| Crystal | Symmetry | Case | Theory | Remark | Result |
|---|---|---|---|---|---|
| P42/mnm Ti2N(210) on P63/mmc CuS(0001) | - | - | ML-r2SCAN+rVV10 | this method failed a lab check | work of interfacial separation 4.18 J/m² |
| PbFe2Br6Cl2 | P-3, trigonal | - | ML-r2SCAN+U+rVV10 | - | conduction-band effective mass 17.8 m0 |
| Gd2Pd2O5 | P42/m, tetragonal | substitutional hafnium on the gadolinium site, at the chemical potential limit most favorable to the defect | ML-r2SCAN with HSE06 band edges | further charges may be stable | energy of defect formation with the Fermi level at the gap centre 1.26 eV |
| SrYAgF6 | P-31c, trigonal | - | ML-r2SCAN | - | conduction-band effective mass 0.65 m0 |
| Ca2MnN6 | Fd-3m | - | ML-r2SCAN | - | electrical resistivity at 300 K 68 micro-ohm cm |
| HCo2Ga3 (100) | Cmcm, orthorhombic | - | ML-r2SCAN | - | work function Φ 4.49 eV |
| Cs2Ga2GeSe6 | Pm, monoclinic | - | ML-r2SCAN+rVV10 | - | effective mass of holes 1.67 m0 |
| LaPdAs2 (132) | Cmcm, orthorhombic | - | ML-r2SCAN+rVV10 | - | surface energy per unit area 1.01 J/m² |